Machine-learning estimates for possibly hypothetical materials.

* tetragonal NbTiP2 (P4/mmm): ML-r2SCAN meta-GGA average linear thermal expansion coefficient at 300 K 9.0 ppm/K
* orthorhombic CuPr3Si3 (Imm2): ML-r2SCAN, quasi-harmonic to first order average linear CTE at 300 K (r2SCAN) 10.4 ppm/K
* hexagonal PdZnCa (P63mc): ML-r2SCAN meta-GGA average linear thermal expansion coefficient at 300 K 16.9 ppm/K
* rhombohedral Mg3Ca3S2O12 (R32): ML-r2SCAN, quasi-harmonic to first order average linear CTE at 300 K (r2SCAN) 9.9 ppm/K
* Ti2Al (P-62m): ML-r2SCAN, quasi-harmonic to first order average linear CTE at 300 K (r2SCAN) 8.4 ppm/K
* Zn5O4S (Pnma): ML-r2SCAN, quasi-harmonic to first order average linear CTE at 300 K (r2SCAN) 4.6 ppm/K
* orthorhombic FeY2N4 (Ibam): ML-r2SCAN meta-GGA average linear thermal expansion coefficient at 300 K 7.9 ppm/K
* monoclinic GdVO4 (gadolinium vanadate) (C2/c): ML-r2SCAN, quasi-harmonic to first order average linear CTE at 300 K (r2SCAN) 8.7 ppm/K
* orthorhombic VB (vanadium monoboride) (Cmcm): ML-r2SCAN meta-GGA average linear thermal expansion coefficient at 300 K 5.2 ppm/K
* monoclinic Y7SiS8F9 (Cm): ML-r2SCAN meta-GGA average linear thermal expansion coefficient at 300 K 12.2 ppm/K
* VNb7N12 (Pm): ML-r2SCAN, quasi-harmonic to first order average linear CTE at 300 K (r2SCAN) 6.4 ppm/K
* AcZnSiTcSbO9 (P-31c): ML-r2SCAN, quasi-harmonic to first order average linear CTE at 300 K (r2SCAN) 4.5 ppm/K
* monoclinic Ca2Ir2Si2In (C2/m): ML-r2SCAN, quasi-harmonic to first order average linear CTE at 300 K (r2SCAN) 10.5 ppm/K
* cubic Al7Cu16Tm6 (Fm-3m): ML-r2SCAN, quasi-harmonic to first order average linear CTE at 300 K (r2SCAN) 13.0 ppm/K
* trigonal Ga2IrTi3 (P-3m1): ML-r2SCAN, quasi-harmonic to first order average linear CTE at 300 K (r2SCAN) 10.0 ppm/K
* tetragonal Ca5B3 (I4/mcm): ML-r2SCAN meta-GGA average linear thermal expansion coefficient at 300 K 15.9 ppm/K
* CuAuCrO5 (C2/m): ML-r2SCAN+U average linear thermal expansion coefficient at 300 K 10.8 ppm/K
* hexagonal Ni2MgCaGe2 (P-6m2): ML-r2SCAN meta-GGA average linear thermal expansion coefficient at 300 K 14.6 ppm/K
* hexagonal TlPtY (P-62m): ML-r2SCAN, quasi-harmonic to first order average linear CTE at 300 K (r2SCAN) 13.3 ppm/K
* Nd3Co13B2 (P6/mmm): ML-r2SCAN, quasi-harmonic to first order average linear CTE at 300 K (r2SCAN) 12.6 ppm/K
* Y2Ga3Si7 (R-3): ML-r2SCAN meta-GGA average linear thermal expansion coefficient at 300 K 10.7 ppm/K
* Hf2Ti3GeO12 (Pc): ML-r2SCAN, quasi-harmonic to first order average linear CTE at 300 K (r2SCAN) 6.9 ppm/K
* tetragonal ordered Mg0.5Zn0.5Te (P-4m2): ML-r2SCAN+rVV10 average linear thermal expansion coefficient at 300 K 6.5 ppm/K
* Ag2(NO3)Cl (Pnma): ML-r2SCAN, quasi-harmonic to first order average linear CTE at 300 K (r2SCAN) 25.1 ppm/K
* orthorhombic Rh3Sn4Zr3 (Pnma): ML-r2SCAN, quasi-harmonic to first order average linear CTE at 300 K (r2SCAN) 10.3 ppm/K
* triclinic C14H13N2O6V (P-1): ML-r2SCAN meta-GGA average linear thermal expansion coefficient at 300 K 18.2 ppm/K
* tetragonal PbSn7Se2S14 (I-42m): ML-r2SCAN+rVV10 average linear thermal expansion coefficient at 300 K 10.3 ppm/K
* orthorhombic Li6PaSiAgO9 (Pmma): ML-r2SCAN, quasi-harmonic to first order average linear CTE at 300 K (r2SCAN) 16.7 ppm/K
* monoclinic ZrSc2O5 (C2/c): ML-r2SCAN+U average linear thermal expansion coefficient at 300 K 5.5 ppm/K
* SrZn2(BO3)2 (P212121): ML-r2SCAN meta-GGA average linear thermal expansion coefficient at 300 K 6.2 ppm/K
* Ni3Ag4Pd9 (P-421m): ML-r2SCAN meta-GGA average linear thermal expansion coefficient at 300 K 14.3 ppm/K
* rhombohedral SnFe6Sr6Rb8Te7O42 (R-3): ML-r2SCAN, quasi-harmonic to first order average linear CTE at 300 K (r2SCAN) 10.6 ppm/K